Estimated by a model fitted to DFT

compound, functional, interface separation energy [J/m2]
NbPd3(112) grown on As(0001), ML-predicted r2SCAN+rVV10, 1.71